Machine-learning estimates, not calculations

| compound | space group | system | theory | remark | result |
|---|---|---|---|---|---|
| o-HfO2 | Pca21 | complex of a Ta-on-Hf substitution and the vanadium interstitial | ML-HSE06 | shallow levels aren't counted | transition level above valence band (+2/+1) 3.97 eV |
| monoclinic ZrO2 | P21/c | La-P pair (La_Zr–P_O) | ML-HSE06 | shallow levels aren't counted | transition level above valence band (+6/+4) 1.52 eV |
| alpha-Al2O3 | R-3c | Ti-Mn pair (Ti_Al–Mn_i) | ML-HSE06 | - | binding energy (positive if they attract) (Fermi level at the conduction band's bottom) 0.55 eV |
| 4H-SiC | P63mc | Pt-vacancy pair (Pt_Si–V_C) | ML-predicted HSE06 | - | binding energy (positive if they attract) (Fermi level at the conduction band's bottom) 2.42 eV |